Estimated by a model fitted to DFT

the dimolybdenum carbide (111)/palladium(001) interface was studied in surrogate r²SCAN+rVV10 (remark: this method has passed no lab check, and failed one on pairs that react), where its interface separation energy equals 4 J/m^2.